Estimated by a model fitted to DFT

diamond cubic Si (Fd-3m), substitutional phosphorus on the silicon sublattice paired with a cobalt interstitial by ML-predicted HSE06 (remark: shallow levels aren't counted) -> ε(+2/+1) − E_V 0.6 eV
zinc-blende GaP, Si at a site normally held by Ga in the first coordination shell of one As atom in place of a host Ga atom by surrogate HSE06 (remark: shallow levels aren't counted) -> ε(+2/+1) referenced to the valence band edge 0.76 eV
bixbyite Y2O3, nearest-neighbor pair of magnesium substituting for yttrium and magnesium in place of one yttrium atom by ML-predicted HSE06 (remark: shallow levels aren't counted) -> E(+1/0) − E_VBM 0.84 eV
θ-Al2O3 (C2/m), As-on-Al substitution and Ga substituting for Al on neighbouring sites by ML-HSE06 (remark: shallow levels aren't counted) -> position of the +1/0 level above the VBM 3.25 eV